Estimated by a model fitted to DFT

surrogate r2SCAN+rVV10 predicts that hexagonal Cr2AlC(0001) on top of cubic Cu(100) has a work of separation of 4.32 J m⁻². surrogate r2SCAN+rVV10 gives C2/m BiSe2(100) on Pn-3m Cu2O(110) a work of separation of 1.3 J m⁻². surrogate r2SCAN+rVV10 predicts that orthorhombic ZrGe2(010) on top of monoclinic ZnAs2(100) (remark: this method failed a lab check: work of separation) has a work of separation of 1.4 J m⁻². surrogate r2SCAN+rVV10 predicts that Pm-3m ScAl3(110) on P4/mbm Hf3Ge2(110) has a work of separation of 3.29 J m⁻². surrogate r2SCAN+rVV10 predicts that P63/mmc InGaO3(11-20) on Pbam PbZrO3(001) has a work of separation of 1.99 J m⁻². surrogate r2SCAN+rVV10 gives Cmcm YSi(111) on P63/mmc Mg(0001) a work of separation of 1.42 J m⁻². surrogate r2SCAN+rVV10 gives tetragonal TiAl3(101) on top of tetragonal Pt3Ge(101) a work of separation of 4.04 J m⁻². surrogate r2SCAN+rVV10 gives monoclinic TiO(201) on top of cubic TmTl(100) a work of separation of 2.89 J m⁻². surrogate r2SCAN+rVV10 predicts that cubic PbS(110) on top of tetragonal AgLaOS(102) has a work of separation of 0.75 J m⁻². surrogate r2SCAN+rVV10 predicts that Pm-3m PrB6(111) on Pbam Ca2SnO4(010) (remark: this method failed a lab check: work of separation) has a work of separation of 1.71 J m⁻². surrogate r2SCAN+rVV10 predicts that hexagonal Cd(10-11) on top of cubic Th(100) has a work of separation of 2.06 J m⁻². surrogate r2SCAN+rVV10 predicts that tetragonal AgAlS2(101) on top of rhombohedral CaSnO3(01-12) has a work of separation of 0.93 J m⁻². surrogate r2SCAN+rVV10 gives cubic Na(100) on top of tetragonal ZnGeAs2(110) (remark: this method failed a lab check: work of separation) a work of separation of 1.27 J m⁻². surrogate r2SCAN+rVV10 gives hexagonal TaB2(10-11) on top of tetragonal CoSn2(100) a work of separation of 1.45 J m⁻². surrogate r2SCAN+rVV10 predicts that Pbam Ru5Si3(010) on Fm-3m HfN(100) has a work of separation of 3.4 J m⁻². surrogate r2SCAN+rVV10 predicts that P63/mmc Sr(0001) on I4/mmm WSi2(101) has a work of separation of 2.25 J m⁻².